Estimates for ideal, clean interfaces

R-3c Ti2O3(11-20) on Cmcm ScGe(010) by estimated r²SCAN+rVV10 => work per unit area to separate the interface into two free surfaces 1.47 J/m2
cubic ScAl$_{3}$(111) deposited on cubic PrB$_{6}$(111) by estimated r²SCAN+rVV10 => work per unit area to separate the interface into two free surfaces 2.8 J/m2
Pbcn Mo2C(010) on P-3m1 CaMg2Sb2(0001) by estimated r²SCAN+rVV10 (remark: this method failed a lab check: work of separation) => work per unit area to separate the interface into two free surfaces 2.11 J/m2
Cu3Au-type VIr$_{3}$(100) deposited on cubic CoSi$_{2}$(111) by estimated r²SCAN+rVV10 => work per unit area to separate the interface into two free surfaces 4.77 J/m2
NiAl(110)/B$_{2}$O$_{3}$(01$\bar{1}$1) (trigonal boria structure) stack by estimated r²SCAN+rVV10 (remark: this method failed a lab check: a work of adhesion's change between two substrates) => reversible work per unit area to separate the interface into two free surfaces 0.54 J/m2
P63/mmc La(0001) on P2/c MgWO4(010) by estimated r²SCAN+rVV10 (remark: this method failed a lab check: work of separation) => work per unit area to separate the interface into two free surfaces 1.16 J/m2
Al(111) on MoN(10−10) (δ-MoN structure) by estimated r²SCAN+rVV10 (remark: this method has passed no lab check, and failed one on pairs that react) => reversible work per unit area to separate the interface into two free surfaces 2.22 J/m2
P-6m2 TaN(11-20) on Pm-3n W(100) by estimated r²SCAN+rVV10 => work per unit area to separate the interface into two free surfaces 5.27 J/m2
hexagonal Pt$_{2}$Si$_{3}$(0001) deposited on cubic Co$_{2}$MnGa(100) by estimated r²SCAN+rVV10 => work per unit area to separate the interface into two free surfaces 3.9 J/m2
P63/mmc Be(0001) on Pm-3m SmRh(110) by estimated r²SCAN+rVV10 => work per unit area to separate the interface into two free surfaces 2.85 J/m2
Li(110)/Ta-ended Ta$_{2}$N(0001) (ε-Fe2N structure) stack by estimated r²SCAN+rVV10 (remark: this method has passed no lab check, and failed one on pairs that react) => reversible work per unit area to separate the interface into two free surfaces 2.26 J/m2
Fd-3m C(110) on Pnma GdGaO3(110) by estimated r²SCAN+rVV10 => work per unit area to separate the interface into two free surfaces 1.05 J/m2
cubic CeO$_{2}$(110) deposited on monoclinic PbTi$_{3}$O$_{7}$(100) by estimated r²SCAN+rVV10 => work per unit area to separate the interface into two free surfaces 1.49 J/m2
R-3 La4Ti3O12(0001) on Fm-3m Ar(111) by estimated r²SCAN+rVV10 => work per unit area to separate the interface into two free surfaces 0.17 J/m2
P63/mcm Zr5Si3(10-10) on Fm-3m HoS(100) by estimated r²SCAN+rVV10 => work per unit area to separate the interface into two free surfaces 2.09 J/m2
trigonal Ti$_{6}$O(0001) deposited on hexagonal Nb$_{5}$N$_{6}$(0001) by estimated r²SCAN+rVV10 => work per unit area to separate the interface into two free surfaces 4.67 J/m2
orthorhombic CoB(210) deposited on face-centered cubic Pd(100) by estimated r²SCAN+rVV10 => work per unit area to separate the interface into two free surfaces 4.12 J/m2
Fe(110) on YTaO4(010) (M′-fergusonite structure) by estimated r²SCAN+rVV10 (remark: this method failed a lab check: a work of adhesion's change between two substrates) => reversible work per unit area to separate the interface into two free surfaces 1.09 J/m2
Cr(110)/BaO(001) (rock salt structure) stack by estimated r²SCAN+rVV10 (remark: this method failed a lab check: a work of adhesion's change between two substrates) => reversible work per unit area to separate the interface into two free surfaces 1.03 J/m2
tetragonal WSi$_{2}$(001) deposited on tetragonal LuVO$_{4}$(110) by estimated r²SCAN+rVV10 (remark: this method failed a lab check: work of separation) => work per unit area to separate the interface into two free surfaces 1.54 J/m2
Pm-3m SrTiO3(100) on P-43m Cu3TaSe4(100) by estimated r²SCAN+rVV10 => work per unit area to separate the interface into two free surfaces 0.98 J/m2
cubic ScSe(100) deposited on cubic AlSb(100) by estimated r²SCAN+rVV10 (remark: this method failed a lab check: work of separation) => work per unit area to separate the interface into two free surfaces 0.94 J/m2
rhombohedral CaCO$_{3}$(10$\bar{1}$4) deposited on anosovite-type Ta$_{3}$N$_{5}$(001) by estimated r²SCAN+rVV10 => work per unit area to separate the interface into two free surfaces 1.26 J/m2
Pm-3m HfRu(100) on Fd-3m Si(110) by estimated r²SCAN+rVV10 (remark: this method failed a lab check: work of separation) => work per unit area to separate the interface into two free surfaces 4.96 J/m2